Machine-learning estimates, not calculations

* Na(111) [Im-3m] on a GdAlO3(110) [Pnma] substrate: ML-predicted r2SCAN+rVV10 (remark: this method failed a lab check: work of separation) ideal work of separation (W_sep) 0.88 J m⁻²
* Mg(0001) [P6_3/mmc] on a BaPd(010) [Cmcm] substrate: ML-predicted r2SCAN+rVV10 ideal work of separation (W_sep) 0.82 J m⁻²
* ZrTe(10-11) [P-6m2] on a Co2MnGa(111) [Fm-3m] substrate: ML-predicted r2SCAN+rVV10 ideal work of separation (W_sep) 3.44 J m⁻²
* Ta2N(11-2-1) [P-31m] on a BaO2(110) [I4/mmm] substrate: ML-predicted r2SCAN+rVV10 (remark: this method failed a lab check: work of separation) ideal work of separation (W_sep) 2.44 J m⁻²
* P-62m TaN(10-11) on R-3m RbNdO2(10-14): ML-predicted r2SCAN+rVV10 (remark: this method failed a lab check: work of separation) ideal work of separation (W_sep) 1.11 J m⁻²
* Rb2SnCl6(100) [Fm-3m] on a SiO2(100) [I-42d] substrate: ML-predicted r2SCAN+rVV10 ideal work of separation (W_sep) 1.1 J m⁻²
* Hf3AlN(021) [Cmcm] on a W(100) [Pm-3n] substrate: ML-predicted r2SCAN+rVV10 ideal work of separation (W_sep) 5.24 J m⁻²
* Mg(0001)/SrO(110) (rock salt type): ML-predicted r2SCAN+rVV10 (remark: this method failed a lab check: a work of adhesion's change between two substrates) separation work 1.34 J m⁻²